Si2H2S3 in P-421c by ML-DD-r2SCANH -> DD-r2SCANH minimum direct gap minus fundamental gap 0.019 eV
Cl2As3 in Fmmm by ML-r2SCAN+rVV10 shifted to the HSE06 gap -> E_onset (direct absorption, α = 10/μm) 2.16 eV
Y6Hf4In3As2Os15 in Cmmm by ML-r²SCAN -> largest phonon DOS gap 0 cm^-1
Cs2ZrCl4F2 in C2/m by ML-r²SCAN -> C13 11 GPa